Learned estimates of DFT results

| Formula | Symmetry | Theory | Remark | Predicted volume deformation potential of the minimum direct band gap [eV] |
|---|---|---|---|---|
| rhombohedral BaSrNa2S2F2 | R3m, no. 160 | ML-DFT (r2SCAN) | - | -2.8 |
| Ca3Hf2O7 | Cmcm | ML-DFT (r2SCAN) | - | -0.8 |
| rhombohedral NdCu3V4O12 | R-3, no. 148 | ML-r²SCAN+U | 4f levels left out | 1.0 |
| Rb4SiSn3Bi2Sb2 | P3m1 | ML-r²SCAN+rVV10 | - | -0.9 |
| NaCr5S8 | C2/m | ML-DFT (r2SCAN) | - | 1.3 |
| monoclinic DyY3S6 | P21/m, no. 11 | ML-r²SCAN+rVV10 | 4f levels left out | 3.0 |
| Rb2NaGa3Cl4F8 | Fm-3m | ML-DFT (r2SCAN) | - | -4.1 |
| monoclinic ordered W0.5Mo0.5O3 | Pc, no. 7 | ML-DFT (r2SCAN) | - | 0.0 |
| CaSF6 | C2 | ML-DFT (r2SCAN) | - | 0.3 |
| monoclinic Gd2GeB2O8 | P21/c, no. 14 | ML-DFT (r2SCAN) | - | -4.6 |
| orthorhombic Sr6OSe3S2 | Cmc21, no. 36 | ML-r²SCAN+rVV10 | - | 1.3 |
| monoclinic C2H6FCuSe | P21/c, no. 14 | ML-r²SCAN+rVV10 | - | -1.1 |
| cubic Na6MnF8 | Fm-3m, no. 225 | ML-r²SCAN+U | - | -1.2 |
| monoclinic Rb2PrSbSe4 | P21/m, no. 11 | ML-r²SCAN+rVV10 | 4f levels left out | 0.8 |
| monoclinic BiSnF5 | C2/c, no. 15 | ML-DFT (r2SCAN) | - | 0.3 |
| monoclinic bismuth phosphate | C2/c, no. 15 | ML-DFT (r2SCAN) | - | -3.0 |
| tetragonal KAg3H4S4O12 | P42/n, no. 86 | ML-DFT (r2SCAN) | - | -0.1 |
| orthorhombic CsRuO3N | Pnma, no. 62 | ML-DFT (r2SCAN) | - | 0.6 |
| orthorhombic ZnScYO4 | Imma, no. 74 | ML-DFT (r2SCAN) | - | -3.7 |
| monoclinic Co3Si(PO4)4 | Pm, no. 6 | ML-r²SCAN+U | - | 0.8 |
| Al2OF8 | P1 | ML-r²SCAN+U+rVV10 | - | -0.7 |
| tetragonal yttrium oxysulfate | I41/acd, no. 142 | ML-DFT (r2SCAN) | - | -0.6 |
| CuNO3 | R-3c | ML-DFT (r2SCAN) | - | 0.7 |